* Sc<sub>4</sub>NiTe (P2<sub>1</sub>/m), neutral Te vacancy, Te-rich: ML-r2SCAN+rVV10 formation energy 4.06 eV